Surrogate-model predictions (not calculations)

- Co6 Fe3 Ga2 Ni1 (P-3m1), (10-11) surface: ML-PBEsol surface energy 2.64 J/m2
- AlP(001) contacted by VSb2: ML-r2SCAN with HSE06 band edges (remark: this method failed a lab check) electron barrier height 0.78 eV